ML-GW (G₀W₀@r2SCAN) gives Sr$_{10}$Ca$_{5}$Nb$_{2}$VP$_{15}$ in P-1 a predicted band gap E$_{g}$ of 1.30 eV. ML-r2SCAN meta-GGA predicts that amorphous Ti71As29 oxide (remark: a learned potential made the glass) has a formation energy per atom of -2.53 eV/atom. ML-r2SCAN+rVV10 gives bilayer Nb$_{2}$CS$_{2}$ (remark: this method failed a lab check) a work of adhesion (W$_{ad}$) of 0.384 J/m^2. ML-r2SCAN meta-GGA predicts that the Sr$_{6}$RhPd (101) surface in I422 has a work function φ of 2.51 eV. ML-r2SCAN+rVV10 predicts that Ba$_{2}$Ra$_{3}$Sr$_{6}$CaSb$_{8}$ in Ibam has an electron band mass of 0.44 m_e. ML-r2SCAN and HSE06 predicts that Ca2WO4 in Pbam has a static dielectric constant of 13.5. ML-r2SCAN+rVV10 predicts that amorphous La56Nb44 oxide (remark: a learned potential made the glass) has a formation energy per atom of -3.41 eV/atom. ML-RPBE predicts that the MgAgPt$_{2}$ (102) surface in P4/mmm has an adsorption energy of atomic carbon at the GGA-RPBE level of 2.50 eV. ML-r2SCAN meta-GGA gives In$_{2}$AsP(001) with a TiCu$_{2}$Al overlayer a specific interfacial energy of 0.62 J/m^2. ML-r2SCAN meta-GGA predicts that Cs$_{2}$BaLi$_{6}$PuSn$_{2}$O$_{11}$ in P2/m has an effective mass of a hole (m*$_{h}$) of 15.3 m_e. ML-r2SCAN+U+rVV10 predicts that RuRa$_{4}$ in P-1 has a ΔE$_{f}$ of 0.06 eV/atom. ML-r2SCAN meta-GGA gives PrCuMo$_{2}$O$_{8}$ in C2/c a shear elastic modulus of 38.0 GPa. ML-r2SCAN+rVV10 predicts that a Na(110)/Si-ended La$_{2}$SiO$_{5}$(010) stack (remark: this method failed a lab check) has a separation work of 0.55 J/m^2. ML-r2SCAN with hybrid band edges predicts that an a-Ti$_{0.8}$Pr$_{0.2}$O$_{1.9}$/4H-SiC gate stack (remark: a learned potential made the glass; this method failed a lab check; 4f levels left out) has a conduction band offset (barrier for electrons) of -0.36 eV. ML-r2SCAN meta-GGA gives a-Si$_{23.2}$Ba$_{7.7}$Al$_{5.9}$O$_{63.1}$ (remark: a learned potential made the glass) a static relative permittivity of 7.00. ML-r2SCAN meta-GGA gives Mg/Pd site exchange in MgPdF$_{4}$ in I4/mcm (charge: 0) a defect formation energy E$_{form}$ of a closely spaced antisite pair of 1.20 eV. ML-r2SCAN meta-GGA gives Ag4GaAl3 in C2/m a plasma frequency of 7.11 eV. ML-r2SCAN+rVV10 with HSE06 band edges predicts that Fm-3m LiF(100) on P63/mmc BN(0001) has a ΔE$_{v}$ (LiF relative to BN) of -2.91 eV. ML-r2SCAN with HSE06's shift predicts that a-Y$_{31.1}$Al$_{5.1}$Hf$_{3.1}$O$_{60.6}$ (remark: a learned potential made the glass; this method failed a lab check) has a predicted Tauc bandgap E$_{g}$ of 5.40 eV. an ML model of the study of a defect (r2SCAN, against HSE06's band edges) gives carbon in an interstitial position in TaNbO$_{4}$ in C2/m (remark: further charges may be stable) a ΔE$_{f}$ of the defect at midgap under optimal growth conditions for its formation of 3.42 eV. ML-r2SCAN+rVV10 gives bilayer PdS$_{2}$ (remark: this method failed a lab check) a work of adhesion (W$_{ad}$) of 0.400 J/m^2. ML-r2SCAN meta-GGA predicts that FePdInCu in F222 has a bulk elastic modulus of 136 GPa. ML-HSE06 hybrid DFT predicts that Rb$_{2}$Ti$_{4}$O$_{9}$ (rubidium tetratitanate) in P-3c1 has a predicted band gap E$_{g}$ of 4.69 eV. ML-r2SCAN+rVV10 gives bilayer YCl$_{3}$ (remark: this method failed a lab check) a work of adhesion (W$_{ad}$) of 0.149 J/m^2.